Cu2Co2In3La5P3 in No. 186 | ML-r²SCAN (remark: without LO-TO splitting) | highest Γ-point phonon frequency 278 1/cm
RuCrCaO6 in No. 149 | ML-r²SCAN+U (remark: without LO-TO splitting) | highest Γ-point phonon frequency 708 1/cm
Al4O in Cmce | ML-r²SCAN (remark: without LO-TO splitting) | highest Γ-point phonon frequency 583 1/cm
In2CaO4 in No. 227 | ML-r²SCAN (remark: without LO-TO splitting) | highest Γ-point phonon frequency 589 1/cm